{"compound": "HfSiIr", "space_group": "Pnma", "method": "ML-r2SCAN", "predicted bandgap [eV]": 0.0}
{"compound": "CsLiNb6PbCl17", "space_group": "P-1", "method": "ML-r2SCAN", "predicted bandgap [eV]": 0.7}
{"compound": "PtNi2Sc", "space_group": "P4/mmm, no. 123", "method": "ML-r2SCAN", "predicted bandgap [eV]": 0.0}
{"compound": "ZnMn3Y2", "space_group": "P6_3/mmc, no. 194", "method": "ML-r2SCAN", "predicted bandgap [eV]": 0.0}
{"compound": "Pt8SnZr7Ba16O48", "space_group": "P4/mmm, no. 123", "method": "ML-r2SCAN", "predicted bandgap [eV]": 1.8}
{"compound": "PtNi3Mg3O8", "space_group": "R-3m, no. 166", "method": "ML-r2SCAN", "predicted bandgap [eV]": 2.3}
{"compound": "WPt2Ta2LaCa", "space_group": "Cmce, no. 64", "method": "ML-r2SCAN", "predicted bandgap [eV]": 0.0}
{"compound": "Ta26PmC27", "space_group": "P-3m1, no. 164", "method": "ML-r2SCAN", "remark": "4f levels left out", "predicted bandgap [eV]": 0.0}